Estimated by a model fitted to DFT

formula, symmetry, case, functional, result
α-quartz GeO2, -, Y_Ge substitutional defect with the La-on-Ge substitution as its nearest neighbour, ML-predicted HSE06, pair binding energy at total charge -2 -0.38 eV
"crystalline InGaZnO4, with Ga and Zn ordered in rows", -, Be on In's site next to F on O's site, ML-estimated HSE06, binding energy of the complex formed via Be_In(0) + F_O(+1) → Be_In–F_O(+1) 0.42 eV
HfO2, -, "vacancy-mediated Si_O (V_O partner) carrying total charge 0, polar orthorhombic", estimated r2SCAN, diffusion barrier 2.19 eV
Y3Al5O12, Ia-3d, "Se migration by the vacancy mechanism, garnet, on O's site, paired with a vacancy of O, charge 0", ML-HSE06, migration energy 4.04 eV